ML-r2SCAN+rVV10 predicts that a-Ge49As23Se28 (at.%) (remark: a learned potential made the glass) has a Young's modulus (Y) of 42.1 GPa.